About these data: all values are estimated by a machine-learned model of the named method and are neither calculated nor measured. Some random noise has been added.

Density functional theory with ML-predicted r2SCAN meta-GGA puts the relaxed separation work (lower of the values for leaving the impurity on the film or on the substrate) for a layer of W(110) on a substrate of C-ended W2C(110) with B at a dose of 8.8e14 cm^-2 sandwiched between them (remark: not checked against measurements) at 3.3 J m-2.
Using ML-predicted HSE06 hybrid DFT, we find that the overall binding energy for the dopant-decorated vacancy Se3SnV in Si (remark: all defects neutral) is 8.65 eV.
ML-predicted HSE06 hybrid DFT predicts the association energy (energy cost of separating the pair) for neutral defects for the Cd_Ge-Mg_Ge complex in zinc-blende SiGe (ordered arrangement of the alloy atoms) to be 1.1 eV.
At the ML-predicted HSE06 hybrid DFT level, the complex binding energy (positive means attraction) for neutral defects for a H-for-P substitution neighboring a Cl-for-P substitution in 3C-GaP is 2.39 eV.
The ML-predicted r2SCAN meta-GGA number for the segregation energy (energy change on moving the dopant from inside the semiconductor to its most stable interface site) of an extra Mn atom between lattice sites at the interface between CoSi2 and Ge(110) (remark: an idealized interface) is -4.32 eV.
For Si containing an interstitial Au atom attached to a vacancy with four N on neighbouring lattice sites, we find the ML-predicted HSE06 hybrid DFT interstitial detachment energy (cost of moving the added interstitial far from the cluster, all species neutral) to be 1.41 eV.
Note on Mo on Si(110) with interstitial S at the interface (remark: an idealized interface): dopant segregation energy (positive if the dopant prefers the semiconductor interior to every interface site) with ML-predicted r2SCAN meta-GGA is about -3.15 eV.
The binding energy of the added interstitial for the complex formed when the Mo_i defect joins the BeV cluster in diamond cubic Si (Fd-3m) (remark: all defects neutral), according to ML-predicted HSE06 hybrid DFT, is 2.76 eV.
ML-predicted r2SCAN meta-GGA puts the segregation energy (minimum dopant energy over interface sites minus its energy within the semiconductor) for Rh (fcc) on Ge(100) with interstitial Cu at the interface (remark: an idealized interface) at about -1.9 eV.
In this work, the pair binding energy (neutral defects, > 0 is attractive) for a pair made of an interstitial niobium atom and tin-site vanadium in α-tin(II) oxide at the ML-predicted HSE06 hybrid DFT level is 0.09 eV.
Checked the ML-predicted r2SCAN+rVV10 relaxed separation work for an overlayer of Na(110) on LaAlO3(10-10) with an amount of O equivalent to 0.55 ML at the buried interface (remark: this method failed a lab check: a work of adhesion's change between two substrates) and got about 1.3 J m-2.
